Surrogate-model predictions

Q: What does surrogate r²SCAN+rVV10 give for an orthorhombic Ba2ZnAs2(010)/tetragonal MgH2(110) junction?
A: The interfacial work of separation is 0.5 J m⁻².

Q: What does surrogate r²SCAN+rVV10 give for a rock-salt LiF(100)/hexagonal MnTe(10-12) junction?
A: The interfacial work of separation is 0.3 J m⁻².

Q: What does surrogate r²SCAN+rVV10 give for a cubic HoTl(100)/B2 HoMg(110) junction?
A: The interfacial work of separation is 2.2 J m⁻².

Task: estimate the surrogate r²SCAN+rVV10 result for a cubic BaMoO3(110)/cubic VH2(110) junction.
Answer: interfacial work of separation 2.4 J m⁻²

Task: estimate the surrogate r²SCAN+rVV10 result for a hexagonal Sc5Ge3(0001)/trigonal La2O3(01-11) junction (remark: this method failed a lab check: work of separation).
Answer: interfacial work of separation 1.5 J m⁻²

Q: What does surrogate r²SCAN+rVV10 give for a bcc Li(110)/α-MoGe2(100) junction?
A: The interfacial work of separation is 2.1 J m⁻².

Q: What does surrogate r²SCAN+rVV10 give for a cubic Mo3Ge(100)/tetragonal Ni2B(101) junction?
A: The interfacial work of separation is 4.4 J m⁻².

Q: What does surrogate r²SCAN+rVV10 give for a hexagonal Tb(0001)/hexagonal SrPd5(0001) junction?
A: The interfacial work of separation is 4.5 J m⁻².